Output of a DFT surrogate for real and hypothetical materials (not first-principles results):

When BeIn2S4 in I-42m is calculated with ML-r²SCAN+rVV10 shifted to the HSE06 gap, the E_onset (direct absorption, α = 1/μm) is 2.84 eV.